# Estimates from a network trained on simulations for real and hypothetical materials (not simulated directly)

ML-r2SCAN gives the NaCo2Ga4(102) surface [Pnma] an E_surf of 0.98 J m⁻².
ML-r2SCAN predicts that Nb9As2S10 [P-62m] has a rigidity modulus of 56 GPa.
ML-r2SCAN+rVV10 gives the C5H12N2O(44-1) surface [C2/c] (from the bulk band edges) an IP of 5.50 eV.
ML-r2SCAN with HSE06 band edges gives Pd2As/AlN(10-10) (remark: this method failed a lab check) an electron injection barrier of 3.16 eV.